Rough figures, taken from calculations and perturbed at random.

The approximate r²SCAN data give the migration barrier ΔEm in all three dimensions (upper limit) for migration of the N_O–V_O pair in hexagonal La2O3 (P-3m1, q = +1) as about 0.99 eV.
At the approximate r²SCAN level, the migration barrier ΔEm in all three dimensions (upper limit) for interstitial Ca (Ca_i) diffusion in 4H-CSi (P63mc, q = +2) is 3.08 eV.
Within approximate r²SCAN, the migration barrier ΔEm in all three dimensions (upper limit) for migration of the S_N–V_N pair in GaN (q = +2) (remark: The guest and the vacancy have formal charges of one sign, so they may repel, and be kept together only by the definition) comes to about 4.64 eV.
The table lists the approximate r²SCAN migration barrier ΔEm in all three dimensions (upper limit) for Ga migration by the interstitial mechanism in ZrSiO4 (I41/amd, zircon-type, charge +1) as 1.8 eV.
